These notes report only estimates from a machine-learned model of what the named methods would give, not calculations or measurements. Some random noise has been added.

This section concerns the nearest-neighbour configuration of one Zn atom in an interstitial position and a single S atom replacing Si in SiGe, ordered as zinc blende (the real alloy is random), whose pair binding strength (energy by which the neutral pair lies below its separate neutral constituents) in ML-predicted HSE06 is 2.01 eV.
Going by ML-predicted r2SCAN, the work of adhesion (energy per area to part the interface into relaxed surfaces, leaving the impurity where the energy is lower) for an overlayer of Al(111) on TiSi-ended Ti5Si3(0001) (Mn5Si3 structure) with 0.71 ML of B at the buried interface (remark: not checked against measurements) should be 2.2 J/m².
For the segregation energy (negative when the best interface site is more stable than a site inside the semiconductor) of the Au/Si(110) heterointerface hosting the C_i defect (remark: an idealized interface), ML-predicted r2SCAN yields -1.60 eV.
Density functional theory with ML-predicted r2SCAN+rVV10 puts the relaxed separation work (lower of the values for leaving the impurity on the film or on the substrate) for a film of Ce(001) on Ta2C(01-12) (anti-CdI2 structure) with H at a dose of 2.7e14 cm^-2 at the interface (remark: this method has passed no lab check, and failed one on pairs that react) at 3.4 J/m².
The predicted interstitial trapping energy (energy before capture minus energy after, neutral charge states throughout) for Si containing the Na interstitial attached to a vacancy whose nearest neighbours include three Al, using ML-predicted HSE06, is 1.85 eV.
Evaluating the solute segregation energy (energy with the dopant at its preferred interface site less that with it in the semiconductor) for the C_Ge substitutional defect located at the Ge(111)/Pd2Si (Fe2P type) boundary (remark: an idealized interface) with ML-predicted r2SCAN gives -0.4 eV.
Density functional theory with ML-predicted HSE06 puts the binding energy (energy released when two neutral defects form a neutral pair) for bixbyite Sc2O3 with P occupying one O site sitting right next to Al occupying one Sc site at 0.45 eV.
Estimated relaxed interfacial work of separation for Pt(111) in contact with andalusite-type Al2SiO5(001) across an interface containing 1.3e15 atoms/cm² of Ti (remark: not checked against measurements) (ML-predicted r2SCAN): 1.1 J/m².
For a system consisting of the La-on-Sr substitution as a nearest neighbour of an interstitial Cu atom in tetragonal SrTiO3, the ML-predicted HSE06 binding energy (cost of moving the two defects far apart, all species neutral) is 1.1 eV.
If you need the segregation energy (final minus initial energy as the dopant leaves the semiconductor interior for the best interface site) for interstitial W located at the Ge(001)/PdSi boundary (remark: an idealized interface), ML-predicted r2SCAN gives -2.1 eV.
For interstitial F at the buried interface of amorphous HfO2-covered Si(001) (remark: an idealized interface; a learned potential made the glass), the energy of segregation (dopant at the optimal interface site minus dopant in the semiconductor) expected from ML-predicted r2SCAN is about -2.1 eV.
For reference, the ML-predicted HSE06 neutral complex binding energy for the 1NN complex of an extra Cu atom between lattice sites with substitutional Li on the Ge site in germanium is 1.6 eV.
Modelling one Pd atom in an interstitial position at the Nb3Sn/Si(110) interface (remark: an idealized interface) with ML-predicted r2SCAN, one finds that the interfacial dopant segregation energy is about -2.7 eV.
Applied to the 1NN complex of a single B interstitial with an interstitial Ag atom in rutile GeO2 (remark: all defects neutral), ML-predicted HSE06 gives the pairwise binding energy as about 0.3 eV.
The binding energy obtained with ML-predicted HSE06 for SiGe, ordered as zinc blende (the real alloy is random) with the Pd interstitial sitting right next to Ag occupying one Ge site (remark: all defects neutral) is 1.4 eV.
Within ML-predicted HSE06, the interstitial binding energy (relative to the existing neutral cluster and a distant neutral interstitial, positive if bound) for the Fe interstitial attached to the dopant-decorated vacancy PV in silicon comes to 4.1 eV.
The predicted pair stabilization energy (energy saved by combining two neutral defects into a neutral complex) for the nearest-neighbour configuration of substitutional Si and one Co atom in an interstitial position in diamond, using ML-predicted HSE06, is 1.4 eV.
